Surrogate-model predictions

ML-estimated r2SCAN+rVV10 run on Pm-3m VIr3(111) on P63mc BeO(0001)A (remark: this method failed a lab check: work of separation) finished: ideal work of separation = 2.5 J m-2
ML-estimated r2SCAN+rVV10 run on Sn(100)/Rb2ZnCl4(001) (remark: this method failed a lab check: work of separation) finished: ideal work of separation = 0.2 J m-2
ML-estimated r2SCAN+rVV10 run on Ta6S(10-1)/cubic BN(110) (remark: this method failed a lab check: work of separation) finished: ideal work of separation = 2.1 J m-2
ML-estimated r2SCAN+rVV10 run on SiO2(100) (rutile type) covered by Ti(0001) (remark: this method failed a lab check: a work of adhesion's change between two substrates) finished: ideal work of separation = 2.2 J m-2
ML-estimated r2SCAN+rVV10 run on Al(100)/NbSb2(20-1) finished: ideal work of separation = 1.6 J m-2
ML-estimated r2SCAN+rVV10 run on Ni(001) on N-ended Ti3AlN(001) (antiperovskite structure) (remark: this method has passed no lab check, and failed one on pairs that react) finished: ideal work of separation = 4 J m-2
ML-estimated r2SCAN+rVV10 run on Sr-terminated orthorhombic perovskite-type SrHfO3(010) covered by Pt(001) (remark: this method failed a lab check: a work of adhesion's change between two substrates) finished: ideal work of separation = 1.5 J m-2
ML-estimated r2SCAN+rVV10 run on Rh(110)/V2C(010) finished: ideal work of separation = 5.5 J m-2
ML-estimated r2SCAN+rVV10 run on P4/mmm MnGa(001) on Pm-3m LaAlO3(100) (remark: this method failed a lab check: work of separation) finished: ideal work of separation = 2.3 J m-2
ML-estimated r2SCAN+rVV10 run on Ti5Si4(001)/OsAl2(001) (remark: this method failed a lab check: work of separation) finished: ideal work of separation = 3 J m-2
ML-estimated r2SCAN+rVV10 run on Fd-3m LuRh2(100) on Fd-3m MgIn2S4(100) (remark: this method failed a lab check: work of separation) finished: ideal work of separation = 2.9 J m-2
ML-estimated r2SCAN+rVV10 run on ZnAl2Te4(100)/Mg3P2(100) finished: ideal work of separation = 1.3 J m-2
ML-estimated r2SCAN+rVV10 run on HgIn(11-20)/ZnSe(110) (remark: this method failed a lab check: work of separation) finished: ideal work of separation = 0.6 J m-2
ML-estimated r2SCAN+rVV10 run on Nb3Au(100)/Ti(0001) finished: ideal work of separation = 4.4 J m-2
ML-estimated r2SCAN+rVV10 run on Hf(10-11)/IrSi(010) finished: ideal work of separation = 5.2 J m-2
ML-estimated r2SCAN+rVV10 run on Ta2N(0001)/rhombohedral Al2O3(01-12) (remark: this method failed a lab check: work of separation) finished: ideal work of separation = 2.5 J m-2
ML-estimated r2SCAN+rVV10 run on InTe(111)/hexagonal Si3N4(0001) (remark: this method failed a lab check: work of separation) finished: ideal work of separation = 2 J m-2
ML-estimated r2SCAN+rVV10 run on TaAs(103)/AlB2-type YSi2(10-10) finished: ideal work of separation = 1.6 J m-2
ML-estimated r2SCAN+rVV10 run on P42/mnm RuO2(101) on Fm-3m ErSb(100) finished: ideal work of separation = 2 J m-2
ML-estimated r2SCAN+rVV10 run on Pt3Si(10-1)/Sr3Ti2O7(001) (remark: this method failed a lab check: work of separation) finished: ideal work of separation = 1.8 J m-2
ML-estimated r2SCAN+rVV10 run on TaNi2(001)/Ru(10-11) finished: ideal work of separation = 4.9 J m-2
ML-estimated r2SCAN+rVV10 run on Ta3B2(110)/MoC(11-20) finished: ideal work of separation = 4.9 J m-2
ML-estimated r2SCAN+rVV10 run on Nb(100)/RuO2(101) finished: ideal work of separation = 4.7 J m-2
ML-estimated r2SCAN+rVV10 run on Pm-3m LaB6(111) on P63mc ZnO(11-20) (remark: this method failed a lab check: work of separation) finished: ideal work of separation = 1.5 J m-2